# Neural-network predictions for materials that may not exist

TmHg5 (Cmmm) by ML-DFT-r2SCAN → ΔHf -0.2 eV/atom
YNiScO5 (P-1) by ML-r²SCAN+U → hole mass 2.8 m₀
YLa2N2 (R-3m) by ML-DFT-r2SCAN → ħω_p (r²SCAN) 2.8 eV
TiV2Ir (Ama2) by ML-DFT-r2SCAN → bulk modulus 224 GPa
ZrV2CrFeO10 (R3) by ML-r²SCAN+U and HSE06 → static dielectric constant 21
MgH2(110)/TiSi2(010) [Fddd], lattice match 4 by ML-r²SCAN+rVV10 (remark: this method failed a lab check) → work of separation per unit area 1.4 J/m^2
KRb10Sr2Li9Bi8 (P-3m1) by ML-r²SCAN+rVV10, quasi-harmonic to first order → average linear CTE at 300 K (r2SCAN) 29 ppm/K
SrZrO3/YScO3 heterojunction on a (001) KNbO3 substrate by an ML model of a dielectric-dependent hybrid+SOC (remark: this method failed a lab check) → valence band offset of SrZrO3 with respect to YScO3 -0.6 eV
single-layer Bi2Te3 supported on Zn(0001) by ML-r²SCAN+rVV10 with HSE06 band edges (remark: this method failed a lab check) → n-type Schottky barrier height -0.7 eV
a-SiO2/(Pb,Sr)Ox/a-HfO2 (Pb:Sr = 75:25 in the interlayer) by ML-DFT-r2SCAN (remark: a learned potential made the glass; this method failed a lab check; the HfO2 is largely crystalline) → change in threshold voltage -1.01 V
melt-quenched amorphous Hf0.4Al0.29Ti0.25La0.06O1.82 by ML-r²SCAN+rVV10 (remark: a learned potential made the glass) → ΔE_form -3.5 eV/atom
K2GeO3 (Cmc21) by ML-DFT-r2SCAN → ΔHf -1.9 eV/atom
(116) CrCo4Ni surface (P4/mmm) by ML-DFT-r2SCAN → work function φ 4.7 eV
La3Au3Bi4 (I-43d), point defect Rh_La, in the growth that favours it most by ML-r²SCAN+rVV10 with HSE06 band edges (remark: further charges may be stable) → defect formation enthalpy with the Fermi energy at midgap 2.5 eV
amorphous Hf82Co18 oxide by ML-DFT-r2SCAN (remark: a learned potential made the glass) → static k value 19
In15Bi2Te12Rh15O36 (Imma) by ML-r²SCAN+rVV10 → estimated VBM–CBM gap 0.4 eV